{"formula": "rhombohedral MoS₂(0001)/ZnTiO₃(0001) heterostructure", "xc": "ML-r2SCAN+rVV10 with HSE06 band edges", "valence-band offset (film minus the substrate) [eV]": 1.00}
{"formula": "I-42m Ag2ZnSnS4(103) on F-43m InAs(111)A", "xc": "ML-r2SCAN+rVV10 with HSE06 band edges", "valence-band offset (film minus the substrate) [eV]": -0.50}
{"formula": "F-43m AlP(110) on F-43m CdS(100), fit 2", "xc": "ML-r2SCAN+rVV10 with HSE06 band edges", "valence-band offset (film minus the substrate) [eV]": 0.46}
{"formula": "MgWO₄(010)/CuInSe₂(101) heterostructure", "xc": "ML-r2SCAN+rVV10 with HSE06 band edges", "valence-band offset (film minus the substrate) [eV]": -2.53}
{"formula": "SrY₂O₄(001)/GaP(110) heterostructure", "xc": "ML-r2SCAN+rVV10 with HSE06 band edges", "valence-band offset (film minus the substrate) [eV]": -2.39}
{"formula": "Mg₂NF(101)/ZnAl₂S₄(100) heterostructure, lattice match 3", "xc": "ML-r2SCAN+rVV10 with HSE06 band edges", "valence-band offset (film minus the substrate) [eV]": 1.25}
{"formula": "ThCu₂P₂(0001)/InSb(100) heterostructure", "xc": "ML-r2SCAN+rVV10 with HSE06 band edges", "valence-band offset (film minus the substrate) [eV]": -0.23}
{"formula": "P-3m1 BaMg2P2(10-11) on R-3m SrUO4(01-12), fit 3", "xc": "ML-r2SCAN+rVV10 with HSE06 band edges", "valence-band offset (film minus the substrate) [eV]": 2.78}
{"formula": "TlBiS₂(0001)/tetragonal GeO₂(100) heterostructure", "xc": "ML-r2SCAN+rVV10 with HSE06 band edges", "valence-band offset (film minus the substrate) [eV]": 4.07}
{"formula": "WS₂(0001)/TiO₂(100) (P4₂/mnm) heterostructure", "xc": "ML-r2SCAN+rVV10 with HSE06 band edges", "valence-band offset (film minus the substrate) [eV]": 2.70}
{"formula": "Fm-3m NiO(100) on P63/mmc MoSe2(0001), fit 2", "xc": "ML-r2SCAN+rVV10 with HSE06 band edges", "valence-band offset (film minus the substrate) [eV]": -0.54}
{"formula": "Fm-3m PrN(100) on I4122 CdAs2(100)", "xc": "ML-r2SCAN+rVV10 with HSE06 band edges", "remark": "4f levels left out", "valence-band offset (film minus the substrate) [eV]": -0.09}
{"formula": "PdP₂O₆(010)/Ba₂CaWO₆(001) heterostructure", "xc": "ML-r2SCAN+rVV10 with HSE06 band edges", "valence-band offset (film minus the substrate) [eV]": -1.17}
{"formula": "MgI₂(0001)/LaOS(201) heterostructure", "xc": "ML-r2SCAN+rVV10 with HSE06 band edges", "valence-band offset (film minus the substrate) [eV]": -2.41}
{"formula": "HfS₂(0001)/CdTe(100) heterostructure", "xc": "ML-r2SCAN+rVV10 with HSE06 band edges", "valence-band offset (film minus the substrate) [eV]": -1.50}
{"formula": "Fm-3m Mg2Sn(111) on C2/c ZrMo2O8(20-1)", "xc": "ML-r2SCAN+rVV10 with HSE06 band edges", "valence-band offset (film minus the substrate) [eV]": 4.05}